# A fitted model's guesses

- Ba2RaMgAl2F14 (space group C2/c): ML-r2SCAN meta-GGA formation energy from the elements -3.9 eV per atom
- SnSbBS4 (space group P2_1, no. 4), sulfur vacancy, growth conditions most conducive to defect formation: ML-r2SCAN with HSE06 band edges (remark: further charges may be stable) formation energy for EF in the middle of the band gap 1.5 eV
- BaPd3O4 (space group Pm-3n, no. 223), palladium–barium anti-site defect pair, charge: 0: ML-r2SCAN meta-GGA antisite pair formation energy (nearby sites) 5.2 eV
- amorphous Hf47Si31Ti22 oxide: ML-r2SCAN+rVV10 (remark: a learned potential made the glass) mass density 5.9 g cm⁻³
- Pnma Ni2Si(100) on P-3c1 Mg4Nb2O9(0001): ML-r2SCAN+rVV10 (remark: this method failed a lab check) work of interfacial separation 1.4 J/m^2
- HgBiO(AlO3) (space group Pnma, no. 62), mercury interstitial migration, ion charge: 2, path: the easiest: ML-r2SCAN on a learned potential's paths diffusion energy barrier 0.3 eV
- Pb4Zr3TiO12 (space group Pm): an ML model of an optimally tuned hybrid with spin-orbit coupling estimated electronic band gap 4.0 eV
- Y2TeTiO8 (space group I-4, no. 82): ML-HSE06 hybrid DFT electronic dielectric constant 4.0